# Output of a DFT surrogate for real and hypothetical materials (not simulated directly)

At the ML-r2SCAN+rVV10 level, Na2AgYCl6 (space group Fm-3m) shows a cell volume per atom of 26 Å^3/atom. At the ML-r2SCAN+U and HSE06 level, SrPdF6 (space group R-3) shows a vibrational part of the static dielectric constant of 2.9. At the ML-r2SCAN+rVV10 level, CuAuSiSe3 (space group Cc) shows an electron DOS effective mass of 0.6 mₑ. At the ML-r2SCAN level, Cu2Ba3Se8 (space group C2/m) shows an interband ε_2 at 1 eV of 8. According to ML-r2SCAN, Pt2VGa (space group P4/mmm) has an energy span of the magnon dispersion of 355 meV. At the ML-r2SCAN level, USi2 (space group P-3m1) shows a CIELAB lightness L* of 77. At the ML-r2SCAN level, Zn4Cu2Se9O24 (space group P2_1) (at T = 300 K) shows a heat-capacity-weighted mean anharmonic linewidth relative to frequency (%) of 3.5. According to ML-r2SCAN, CaCuGa2Ni2 (space group P-3m1) has a characteristic Debye temperature Θ of 335 K.